# Neural-network predictions (not calculations)

ML-DFT-r2SCAN run on Hf₄AlGe (I422) finished: stiffness coefficient c33 = 240 GPa
ML-r²SCAN, against HSE06's band edges run on CuZn₂InS₄ (I4̄2m), manganese on the indium site (Mn_In) finished: deepest defect transition level, from the nearer of the VBM and CBM = 0.76 eV
ML-DFT-HSE06 run on ScAs4 (P41212), S on As's site (remark: further charges may be stable) finished: Ec − ε(1+/0) = 0.28 eV
ML-r²SCAN+rVV10 shifted to the HSE06 gap run on Ge7H16N2O (P21212) finished: direct-transition absorption onset at α = 1 × 10⁴ cm⁻¹ = 4.28 eV
ML-DFT-r2SCAN run on OsIn2 (C2/m) finished: transverse elastic wave velocity vt = 2.11 km/s
ML-DFT-r2SCAN run on FeTiN2 (I41/amd) finished: imaginary part of the dielectric constant at a wavelength of 633 nm = 8.7
ML-r²SCAN+U run on Rb₂NaMn₃As₆O₂₁ (P2₁/c) finished: transverse elastic wave velocity vt = 2.73 km/s
ML-r²SCAN+rVV10 run on Ce(001) on HfO2(100) (polar orthorhombic hafnia structure) (remark: this method failed a lab check) finished: wetting angle θ = 70 degrees